Mg5Pd6Zn (Immm); ML-DFT-r2SCAN; width of hyperbolic range 0.000 eV